In0.3125Al0.6875P/AlAs0.875P0.125 on Zn0.5Mg0.5Te(110) by ML-HSE06+SOC (remark: this method failed a lab check) → conduction band offset (second layer relative to the first layer) 0.16 eV
Ga<sub>0.625</sub>In<sub>0.375</sub>As–Si<sub>0.5625</sub>Ge<sub>0.34375</sub>Sn<sub>0.09375</sub> heterointerface, pseudomorphic on InP(110) by ML-HSE06+SOC (remark: this method failed a lab check) → conduction band offset (second layer relative to the first layer) 0.11 eV
In<sub>0.5625</sub>Ga<sub>0.4375</sub>As<sub>0.25</sub>P<sub>0.75</sub>–Ga<sub>0.8125</sub>Al<sub>0.1875</sub>Sb heterointerface, pseudomorphic on Ge(110) by ML-HSE06+SOC (remark: this method failed a lab check) → conduction band offset (second layer relative to the first layer) -0.07 eV
AlSb<sub>0.25</sub>As<sub>0.75</sub>–AlAs heterointerface, pseudomorphic on InAs(001) by ML-HSE06+SOC (remark: this method failed a lab check) → conduction band offset (second layer relative to the first layer) -0.08 eV
GaSb<sub>0.5</sub>P<sub>0.5</sub>–AlP heterointerface, pseudomorphic on Ge(001) by ML-HSE06+SOC (remark: this method failed a lab check) → conduction band offset (second layer relative to the first layer) -0.73 eV
In<sub>0.3125</sub>Al<sub>0.0625</sub>Ga<sub>0.625</sub>As–AlP<sub>0.3125</sub>As<sub>0.6875</sub> heterointerface, pseudomorphic on GaAs(001) by ML-HSE06+SOC (remark: this method failed a lab check) → conduction band offset (second layer relative to the first layer) 0.18 eV
Cd0.0625Zn0.9375O/Al0.5Ga0.5N on GaN(10−10) by ML-HSE06+SOC (remark: this method failed a lab check) → conduction band offset (second layer relative to the first layer) 1.02 eV
Al<sub>0.5</sub>Ga<sub>0.5</sub>As<sub>0.25</sub>Sb<sub>0.75</sub>–Ga<sub>0.75</sub>Al<sub>0.25</sub>Sb heterointerface, pseudomorphic on GaAs(001) by ML-HSE06+SOC (remark: this method failed a lab check) → conduction band offset (second layer relative to the first layer) -0.04 eV
GaSb<sub>0.5625</sub>As<sub>0.4375</sub>–In<sub>0.5625</sub>Al<sub>0.4375</sub>As<sub>0.4375</sub>P<sub>0.5625</sub> heterointerface, pseudomorphic on InP(001) by ML-HSE06+SOC (remark: this method failed a lab check) → conduction band offset (second layer relative to the first layer) 0.17 eV
Hg0.375Zn0.625S/Si0.5Ge0.5 on GaP(001) by ML-HSE06+SOC (remark: this method failed a lab check) → conduction band offset (second layer relative to the first layer) 0.37 eV
In0.0625Al0.75Ga0.1875N/Al0.3125Ga0.6875N on AlN(0001) by ML-HSE06+SOC (remark: this method failed a lab check) → conduction band offset (second layer relative to the first layer) -0.30 eV
Al<sub>0.5</sub>Ga<sub>0.5</sub>P<sub>0.5625</sub>Sb<sub>0.4375</sub>–Ge<sub>0.03125</sub>Si<sub>0.96875</sub> heterointerface, pseudomorphic on GaP<sub>0.8125</sub>Sb<sub>0.1875</sub>(110) by ML-HSE06+SOC (remark: this method failed a lab check) → conduction band offset (second layer relative to the first layer) -0.07 eV
Al<sub>0.1875</sub>Ga<sub>0.8125</sub>As<sub>0.3125</sub>P<sub>0.6875</sub>–AlP<sub>0.125</sub>As<sub>0.875</sub> heterointerface, pseudomorphic on In<sub>0.1875</sub>Al<sub>0.8125</sub>P(001) by ML-HSE06+SOC (remark: this method failed a lab check) → conduction band offset (second layer relative to the first layer) -0.33 eV
In0.75Ga0.25As/In0.5625Al0.4375As0.5625Sb0.4375 on AlAs0.75P0.25(001) by ML-HSE06+SOC (remark: this method failed a lab check) → conduction band offset (second layer relative to the first layer) 0.51 eV
Ga<sub>0.375</sub>In<sub>0.625</sub>As–Al<sub>0.5625</sub>Ga<sub>0.4375</sub>As<sub>0.4375</sub>Sb<sub>0.5625</sub> heterointerface, pseudomorphic on InP(110) by ML-HSE06+SOC (remark: this method failed a lab check) → conduction band offset (second layer relative to the first layer) 1.01 eV
Ga<sub>0.625</sub>In<sub>0.375</sub>As–Al<sub>0.0625</sub>Ga<sub>0.9375</sub>As<sub>0.25</sub>Sb<sub>0.75</sub> heterointerface, pseudomorphic on GaAs(001) by ML-HSE06+SOC (remark: this method failed a lab check) → conduction band offset (second layer relative to the first layer) 0.53 eV